melt-quenched amorphous 89GeO2–11SrO (mol%) | ML-r²SCAN (remark: a learned potential made the glass) | formation energy: -2.20 eV/atom
melt-quenched amorphous Al0.61Si0.39O1.071N0.416 | ML-r²SCAN (remark: a learned potential made the glass) | formation energy: -2.45 eV/atom
amorphous As61Sr39 oxynitride with 17% N | ML-r²SCAN (remark: a learned potential made the glass) | formation energy: -2.14 eV/atom
amorphous Ta57Al43 oxide | ML-r²SCAN (remark: a learned potential made the glass) | formation energy: -3.00 eV/atom
amorphous Y63Al24Sb8Ti5 oxide | ML-r²SCAN (remark: a learned potential made the glass) | formation energy: -3.37 eV/atom
melt-quenched amorphous As51Te49 | ML-r2SCAN+D3 (remark: a learned potential made the glass) | formation energy: 0.12 eV/atom
melt-quenched amorphous Ge14Si5Ga3S71Se7 | ML-r2SCAN+D3 (remark: a learned potential made the glass) | formation energy: -0.20 eV/atom
melt-quenched amorphous Ge26As13Si61 | ML-r2SCAN+D3 (remark: a learned potential made the glass) | formation energy: -0.35 eV/atom
amorphous As17Se83 | ML-r2SCAN+D3 (remark: a learned potential made the glass) | formation energy: 0.05 eV/atom
amorphous Sb38Al35Co19Ti8 oxide | ML-r²SCAN (remark: a learned potential made the glass) | formation energy: -2.41 eV/atom
melt-quenched amorphous 53SiO2–24.5Ta2O5–7.9Al2O3–14.6TiO2 (mol%) | ML-r²SCAN (remark: a learned potential made the glass) | formation energy: -2.95 eV/atom
melt-quenched amorphous 75SiO2–19La2O3–6TiO2 (mol%) | ML-r²SCAN (remark: a learned potential made the glass) | formation energy: -3.21 eV/atom
melt-quenched amorphous Se22Ge21Ga18S39 | ML-r2SCAN+D3 (remark: a learned potential made the glass) | formation energy: -0.40 eV/atom
amorphous La45Si37Al18 oxynitride with 31% N | ML-r²SCAN (remark: a learned potential made the glass) | formation energy: -2.72 eV/atom
amorphous As51Ga15Se34 | ML-r2SCAN+D3 (remark: a learned potential made the glass) | formation energy: -0.14 eV/atom
amorphous Sc65Ti20Si15 oxide | ML-r²SCAN (remark: a learned potential made the glass) | formation energy: -3.35 eV/atom
melt-quenched amorphous 55.8SiO2–24.5Al2O3–11.6Ta2O5–8.2TiO2 (mol%) | ML-r²SCAN (remark: a learned potential made the glass) | formation energy: -2.99 eV/atom
melt-quenched amorphous 54SiO2–23.4Sc2O3–22.6Ta2O5 (mol%) | ML-r²SCAN (remark: a learned potential made the glass) | formation energy: -3.14 eV/atom
melt-quenched amorphous 76.5SiO2–16.7Ta2O5–6.8Sc2O3 (mol%) | ML-r²SCAN (remark: a learned potential made the glass) | formation energy: -2.99 eV/atom
melt-quenched amorphous Mg0.53Si0.47O0.997N0.315 | ML-r²SCAN (remark: a learned potential made the glass) | formation energy: -2.44 eV/atom
melt-quenched amorphous 38.9Ta2O5–61.1SiO2 (mol%) | ML-r²SCAN (remark: a learned potential made the glass) | formation energy: -2.93 eV/atom
amorphous Al49S37Ta14 oxynitride with 37% N | ML-r²SCAN (remark: a learned potential made the glass) | formation energy: -2.09 eV/atom
melt-quenched amorphous Te38Si20Se42 | ML-r2SCAN+D3 (remark: a learned potential made the glass) | formation energy: -0.15 eV/atom
melt-quenched amorphous Si0.39La0.39Sr0.22O1.38N0.137 | ML-r²SCAN (remark: a learned potential made the glass) | formation energy: -3.18 eV/atom